Rough figures, taken from calculations and perturbed at random

Al on Hf's site next to interstitial H in HfO2 [Pca21] was studied in approximate HSE06, where its pair binding energy (positive = bound) for (Al_Hf-Hᵢ)[+1] from Al_Hf[0] + Hᵢ[+1] equals 0.52 eV.